# Learned estimates of DFT results (not simulated directly)

We ran ML-r²SCAN on AlFeMo in I4mm, No. 107 and found that its rms Fermi velocity is 3.63 ×10⁵ m/s.
When MnSi2Ge2MoIr18 in C2/m is calculated with ML-r²SCAN, the rms Fermi velocity is 3.19 ×10⁵ m/s.
We ran ML-r2SCAN+rVV10 on SnCu8Ti2Se2O16 in Pm, No. 6 and found that its rms Fermi velocity is 1.83 ×10⁵ m/s.
We ran ML-r²SCAN on MnCu9Si3Ni12Pd6 in P3, No. 143 and found that its rms Fermi velocity is 3.28 ×10⁵ m/s.
We ran ML-r²SCAN on SrAsAu2 in R-3m, No. 166 and found that its rms Fermi velocity is 5.81 ×10⁵ m/s.
We ran ML-r2SCAN+rVV10 on Li4Sb3 in I-43d, No. 220 and found that its rms Fermi velocity is 5.04 ×10⁵ m/s.
We ran ML-r²SCAN on Co3Fe7TaHf9Y in P4/nmm, No. 129 and found that its rms Fermi velocity is 3.26 ×10⁵ m/s.
When SnCu8Ta3 in R3m, No. 160 is calculated with ML-r²SCAN, the rms Fermi velocity is 2.81 ×10⁵ m/s.
We ran ML-r²SCAN on RuYAs in I4/mmm, No. 139 and found that its rms Fermi velocity is 5.00 ×10⁵ m/s.
When Pt4PdSr2B3 in P-4m2, No. 115 is calculated with ML-r²SCAN, the rms Fermi velocity is 4.79 ×10⁵ m/s.
We ran ML-r²SCAN on Ag6GaBi in P-6m2 and found that its rms Fermi velocity is 8.8 ×10⁵ m/s.
We ran ML-r²SCAN on Al3Au4AgY2 in P-4m2, No. 115 and found that its rms Fermi velocity is 6.30 ×10⁵ m/s.